{"formula": "titanium dioxide (100) (P4_2/mnm)/cadmium telluride (110) (F-43m) interface", "xc": "ML-r2SCAN+rVV10 with HSE06 band edges", "barrier height for holes going from TiO2 to CdTe [eV]": -2.59}
{"formula": "La2AsTe", "sg": "P4/mmm", "case": "(111) surface", "xc": "ML-r2SCAN+rVV10", "WF [eV]": 2.95}
{"formula": "1L germanium selenide contacted by CuZn(110)", "xc": "ML-r2SCAN+rVV10", "unrelaxed work of adhesion [J m⁻²]": 1.12}
{"formula": "vanadium aluminum carbide (0001) (P6_3/mmc) on top of AlInP2(001) (P-4m2) [zincblende (100)]", "xc": "ML-r2SCAN+rVV10", "remark": "this method failed a lab check", "ideal work of separation [J m⁻²]": 2.90}